Machine-learning estimates, not calculations

- indium gallium zinc oxide (InGaZnO₄) (No. 10), gallium–zinc divacancy, ordered arrangement of the alloy atoms: surrogate hybrid DFT (HSE06) (remark: shallow levels aren't counted) Ec − ε(0/1-) 1.62 eV